lithium zinc orthogermanate (Pmn21) / ML-r2SCAN+U (remark: without LO-TO splitting) / highest-frequency Γ mode without LO–TO splitting: 753 cm⁻¹
tantalum beryllium zinc nitride (Ta8BeZn7N16) (P3) / ML-DFT-r2SCAN (remark: without LO-TO splitting) / highest-frequency Γ mode without LO–TO splitting: 803 cm⁻¹
zirconium selenite (P21) / ML-DFT-r2SCAN (remark: without LO-TO splitting) / highest-frequency Γ mode without LO–TO splitting: 923 cm⁻¹
Cu4TiSe4 (I-42m) / ML-DFT-r2SCAN (remark: without LO-TO splitting) / highest-frequency Γ mode without LO–TO splitting: 337 cm⁻¹
Re-Ga compound ReGa2 (Pnma) / ML-DFT-r2SCAN (remark: without LO-TO splitting) / highest-frequency Γ mode without LO–TO splitting: 282 cm⁻¹
chalcocyanite (cupric sulfate) / ML-DFT-r2SCAN (remark: without LO-TO splitting) / highest-frequency Γ mode without LO–TO splitting: 1235 cm⁻¹
rubidium lithium iridium hydride (Rb2LiIrH6) (P-4) / ML-DFT-r2SCAN (remark: without LO-TO splitting) / highest-frequency Γ mode without LO–TO splitting: 2078 cm⁻¹
Ba3Cr2O6 (R-3c) / ML-r2SCAN+U (remark: without LO-TO splitting) / highest-frequency Γ mode without LO–TO splitting: 602 cm⁻¹